However they are worded, all statements below give machine-learned estimates of the named method's results, not calculations or measurements. Some random noise has been added.

Within ML-estimated r2SCAN, the segregation energy for S occupying one Si site at the interface that Si(111) forms with BaGe (remark: an idealized interface) comes to -3.8 eV.
We report the ML-estimated r2SCAN dopant segregation energy (positive if the dopant prefers the semiconductor interior to every interface site) for an interstitial Mo atom at the interface that SiGe(001) forms with amorphous Dy2O3 (remark: an idealized interface; a learned potential made the glass) as -1.17 eV.
ML-estimated r2SCAN | the W_i defect where Pt3In meets Si(110) (remark: an idealized interface) | segregation energy (negative when the best interface site is more stable than a site inside the semiconductor) | about -2.3 eV
Note that the ML-estimated r2SCAN bulk-to-interface segregation energy for substitutional S on the Si site at the interface that Si(110) forms with PdSn3 (relaxed from COD 1536193) (remark: an idealized interface) is about -2.6 eV.
The ML-estimated r2SCAN data give the solute segregation energy (energy with the dopant at its preferred interface site less that with it in the semiconductor) for an interstitial Ni atom at the interface of NiGe (MnP type) on Si(001) (remark: an idealized interface) as -1.5 eV.
In the case of interstitial Sc located at the Ge(110)/NiSi boundary (remark: an idealized interface), the bulk-to-interface transfer energy (dopant energy at the best interface site minus that in the semiconductor) from ML-estimated r2SCAN is about -2.8 eV.
The predicted interfacial segregation energy for Mn at an interstitial site at the SiGe(110) face beneath a layer of YB12 (relaxed from COD 2310102) (remark: an idealized interface), using ML-estimated r2SCAN, is -2.1 eV.
Going by ML-estimated r2SCAN, the segregation energy (final minus initial energy as the dopant leaves the semiconductor interior for the best interface site) for the Nb_i defect sitting between the ZrOs film and the Si(001) surface (remark: an idealized interface) should be about -2.1 eV.
Evaluating the segregation energy (energy change on moving the dopant from inside the semiconductor to its most stable interface site) for the Mn_i defect at the Ge(001) face beneath a layer of IrSn (relaxed from COD 1522618) (remark: an idealized interface) with ML-estimated r2SCAN gives -2.6 eV.
Using ML-estimated r2SCAN, we find that the energy of segregation (dopant at the optimal interface site minus dopant in the semiconductor) for a single Ga atom replacing Si at the boundary between Si(110) and a film of SrSi (relaxed from COD 1538529) (remark: an idealized interface) is -0.9 eV.
Based on ML-estimated r2SCAN, the segregation energy (energy change on moving the dopant from inside the semiconductor to its most stable interface site) for MoAl5 on Ge(111) with Mg on the Ge sublattice at the interface (remark: an idealized interface) is estimated at -2.0 eV.
